Rough figures, taken from calculations and perturbed at random

approximate HSE06 predicts that the Be_C–Be_C complex in cubic diamond (C) has a binding energy Eb for Be_C^{×} + Be_C^{•} -> (Be_C-Be_C)^{•} (energy cost of separating the pair) of 3.01 eV. approximate HSE06 predicts that the Zn_Ga–Zn_Ga complex in InGaZnO4 (P2/m, #10) (alloy with ordered site occupancy) has a charge-state transition level (+/0) referenced to the VBM of -0.13 eV. approximate HSE06 predicts that the Zr_Hf–Sc_Hf complex in m-HfO2 has a binding energy Eb for Sc_Hf^{×} + Zr_Hf^{×} -> (Sc_Hf-Zr_Hf)^{×} (energy cost of separating the pair) of 0.14 eV. approximate r2SCAN predicts that diffusion of the W_Zr-Va_Zr complex in rocksalt ZrN (remark: The lowest form has the vacancy as far from the guest as the definition allows, so they may repel, and be kept together only by the definition) has a migration barrier for 3D diffusion of 3.63 eV. approximate HSE06 predicts that the Zr_Al–Cl_O complex in alpha-Al2O3 has a binding energy Eb for neutral pair from neutral constituents (energy cost of separating the pair) of 2 eV. approximate HSE06 predicts that N migration by the interstitial mechanism in HfZrO4 (Pc) (ordered ferroelectric, charge +3) has a migration barrier along [1 -1 0] of 1.5 eV. approximate HSE06 predicts that the F_i–S_N complex in wurtzite GaN (remark: the host may rearrange around S_N–F_i(+2)) has a charge-state transition level (2+/0) referenced to the VBM of -0.01 eV. approximate r2SCAN predicts that Mo hopping between interstitial positions in wurtzite AlN (2+ charge state, unpaired electrons: 2) has a barrier to migration along the (0 0 1) plane of 2.1 eV.